Estimated by a model fitted to DFT

- orthorhombic Y3GaO6(110) on orthorhombic Gd3GaO6(110): ML-estimated r2SCAN+rVV10 work of separation 2.31 J/m²
- bcc Nb(110) on η′-Cu6Sn5(100): ML-estimated r2SCAN+rVV10 work of separation 3.04 J/m²
- half-Heusler YPtSb(110) on orthorhombic PtO2(100): ML-estimated r2SCAN+rVV10 work of separation 3.64 J/m²
- cubic MgPd(110) on cubic GaSb(110): ML-estimated r2SCAN+rVV10 (remark: this method failed a lab check: work of separation) work of separation 1.48 J/m²